| Formula | Symmetry | Functional | States at the Fermi level [per eV per atom] |
|---|---|---|---|
| Rb3Hg3Cd | C2/m | ML-r2SCAN | 0.547 |
| Mg2AuGa3 | P-4m2, #115 | ML-r2SCAN | 0.298 |
| PdCu6Mn2 | C2/m, #12 | ML-r2SCAN | 0.317 |
| Ni5B6 | Cmmm, #65 | ML-r2SCAN | 0.357 |
| CrSc8Fe3 | P3m1 | ML-r2SCAN | 0.649 |
| Y4AlZn3NiGe6 | I-4m2 | ML-r2SCAN | 0.289 |
| Sr3Mg4In10Au4 | Fmm2, #42 | ML-r2SCAN | 0.355 |
| HfGa4Nb | P21/m, #11 | ML-r2SCAN | 0.308 |
| Ru6Fe3Sb8 | P-3m1, #164 | ML-r2SCAN | 0.447 |
| La5Zr3SiGe3Ir10 | P-4m2 | ML-r2SCAN | 0.453 |
| Ca2Rh2Ga3 | C2/m, #12 | ML-r2SCAN | 0.393 |
| Zr5Ta5Rh2 | C2/m, #12 | ML-r2SCAN | 0.91 |
| In2GaAs3Pt2 | I-42d | ML-r²SCAN+rVV10 | 0.226 |
| SrIr12B6 | R-3m | ML-r2SCAN | 0.73 |
| Sr2Ir3Al9 | C2/c | ML-r2SCAN | 0.342 |
| WB2 | P63/mmc, #194 | ML-r2SCAN | 0.191 |